Estimates, from a fitted model

# ML-estimated bulk modulus K [gigapascals]; ML-estimated shear modulus [GPa]; ML-estimated Debye temperature θ_D [K]; ML-estimated Young's modulus [GPa]; ML-estimated enthalpy of formation [eV atom⁻¹]
P4/nmm HoSeF = 84 44.4 289 110 -3.14
K2Cr2Se7 = 20.3 10.3 172 26 -0.75
Al₅NiO₉ = 243 132 909 350 -3.16
Sr₆Y₂Ti₄O₁₇ = 141 86 507 210 -3.51
orthorhombic Sr₀.₉₇Eu₀.₀₃SnO₃ (Pnma) = 165 84 500 210 -2.62
MnGe2 = 93 60 390 150 -0.07
PrLiCr₂O₈ = 73 27.3 361 71 -2.34
Cd3N2 = 112 41.5 279 110 0.25
Fe₀.₉Mn₀.₁ = 142 78 437 200 0.00
BaEu₂CO₅ = 76 35.8 304 90 -2.89
cubic Nb₃.₉Ge₀.₁ (Pm3̄n) = 184 39.4 282 100 -0.06
Sr₅Si₁₀Rh₁₄ = 150 85 426 210 -0.92
Zn0.2Hg0.8Se = 55 16.8 162 44 -0.33
Al2Co = 131 80 578 200 -0.40
Dy₂Ba₀.₈₅Cu₀.₁₅Al₂O₇ = 156 87 503 220 -3.59
CdW3N2O15 = 40.1 18.6 245 48 -1.44
Ca₂N₃ = 76 38.5 462 100 -0.64
Mg0.997Al1.998Mn0.002Zn0.003O4 = 199 112 876 290 -3.43
CdGa₂FeTeSe₄ = 43.7 20.0 213 53 -0.59
BaV₂PbO₈ = 53 25.9 287 66 -2.28
Sm₂Hf₂O₇ = 175 94 459 240 -3.84
W0.3Mo0.7C = 373 270 736 598 -0.23
Mn2CoSn0.7Ge0.3 = 131 63 347 170 -0.12
Ca1.01Sn1.01Fe0.01Si0.98S0.5O4.5 = 96 45.8 447 120 -2.65